Estimates from a network trained on simulations (not first-principles results):

ML-r2SCAN meta-GGA predicts that the ordered In2Se1.5S1.5(103) surface in P21/m, #11 has a ΔE_O* (r2SCAN) of 1.54 eV.

ML-r2SCAN+rVV10 with HSE06 band edges gives tetragonal ZrH2(101) on a tetragonal SnO2(110) substrate, fit 3 (remark: this method failed a lab check) a Schottky barrier Φn of -0.46 eV.

ML-r2SCAN meta-GGA predicts that Li3TaO4 in Pnma has a valence-band hole effective mass of 5.8 m0.

ML-r2SCAN meta-GGA predicts that Rh2ZrSn in I4/mmm (remark: without LO-TO splitting) has an ω_max(Γ) of 203 cm-1.

ML-r2SCAN+rVV10 with HSE06 band edges predicts that R-3m Ti8C5(01-12) on Pnnm OsAs2(101) (remark: this method failed a lab check) has a Schottky barrier Φn of 0.53 eV.

ML-r2SCAN meta-GGA gives the NiS2O7(10-1) surface in P21/c, #14 an ionization energy of 8.31 eV.

ML-r2SCAN+rVV10 gives a neutral In vacancy in ThInSe2 in P-4m2 (In-rich) a defect formation enthalpy ΔHf of -0.15 eV.

ML-r2SCAN+rVV10 predicts that amorphous Ta0.65Si0.23Sr0.12O2.205 (remark: a learned potential made the glass) has an energy of formation from the elements of -3.07 eV per atom.

ML-HSE06 hybrid DFT predicts that Ge substituting for P (Ge_P) in NaP in P212121, #19 (remark: further charges may be stable) has an ε(0/−) − Ev of 0.62 eV.

ML-r2SCAN meta-GGA gives RuCu4Zn5 in Pmmm, #47 a predicted band-gap energy of 0.00 eV.

ML-r2SCAN+rVV10 gives SrLaCuTe3 in Cmcm, #63 a bulk modulus K of 37.4 GPa.

ML-r2SCAN meta-GGA predicts that MgCaS2 in P-4m2, #115 (at a temperature of 300 K) has a kL (no isotope scattering) of 15.7 W/m·K.

ML-r2SCAN+rVV10 with HSE06 band edges gives Pn-3m Ag2O(110) on Pa-3 PtAs2(110), fit 2 an Ev(film) - Ev(substrate) of -0.38 eV.

ML-HSE06 on a learned potential's paths predicts that Hg migration by the vacancy mechanism in CaScSi4Hg2S6 in P-1 (charge: 1, path: the easiest) has a diffusion energy barrier of 0.70 eV.

ML-HSE06 + SOC predicts that the InxGa1−xAs (x = 0.3125)–In0.0625Al0.9375As0.1875P0.8125 heterointerface on Ge(110) (remark: this method failed a lab check) has an Ec(second layer) - Ec(first layer) of 0.16 eV.

ML-r2SCAN meta-GGA gives BaAu6Ge3 in R3, #146 a plasma energy of 3.26 eV.